# Neural-network predictions for real and hypothetical materials (not simulated directly)

When scandium(0001) in contact with scandium disilicate (110) (thortveitite type) is calculated with ML-r2SCAN+rVV10 (remark: this method failed a lab check), the interfacial work of separation is 1.87 J/m2.

We ran ML-r²SCAN on Hf3SnO8 (Pmmm) and found that its predicted band gap is 3.30 eV.

We ran ML-r²SCAN on SiO2/HfO2 (amorphous, oxide dipole layer with Ba/Lu = 75/25) (remark: a learned potential made the glass; this method failed a lab check; the HfO2 is largely crystalline) and found that its ΔVth is -1.128 V.

When the (010) face of nickel monosilicide (Pnma) is calculated with ML-r2SCAN+rVV10, the E_surf is 2.18 J/m2.

When amorphous SrO/Ta2O5-doped SiO2 (19.4 mol% SrO and 2 mol% Ta2O5) is calculated with ML-r²SCAN (remark: a learned potential made the glass), the form. energy is -3.00 eV/atom.

We ran ML-r²SCAN on amorphous Ba64Zr25Y11 (remark: a learned potential made the glass; the modulus is about 15% above a fully relaxed glass's) and found that its Young modulus is 17.9 GPa.

When trigonal silicon ditelluride (0001) grown on trigonal hafnium disulfide (0001) is calculated with ML-r2SCAN+rVV10 (remark: this method failed a lab check), the interfacial work of separation is 0.26 J/m2.

We ran ML-r2SCAN+rVV10 on bilayer TaRbP2Se6 (remark: this method failed a lab check) and found that its work of adhesion is 0.252 J/m2.

When a Rh2Si/α-Ga2O3(11-20) Schottky contact is calculated with ML-r2SCAN with HSE06 band edges (remark: this method failed a lab check), the φBn is 0.64 eV.

When Ba3ZnSb2O9 (Pm) is calculated with ML-r²SCAN, the electron effective mass m* is 0.35 m_0.

When the (001) face of Sr2Y2O5 (P-1) is calculated with ML-r²SCAN, the ionisation energy is 4.35 eV.

When crystalline Ta3WC4 on amorphous Al2O3 with 2 O/nm² between them is calculated with ML-r²SCAN (remark: a learned potential made the glass), the work of adhesion Wad for rigid separation is 2.88 J/m2.

When (ClO)2SeO4 (2L) is calculated with ML-r2SCAN+rVV10 (remark: this method failed a lab check), the work of adhesion is 0.204 J/m2.

We ran ML-r2SCAN with HSE06's shift on amorphous Sn71W19Zn10 oxide (remark: a learned potential made the glass; this method failed a lab check) and found that its predicted Tauc gap is 3.22 eV.

We ran ML-r²SCAN on the (010) face of MnMo2Ge3 (Cmmm) and found that its electron work function is 4.40 eV.

When the (210) face of Nb3B2 (P4/mbm) is calculated with ML-PBEsol, the electron work function is 4.26 eV.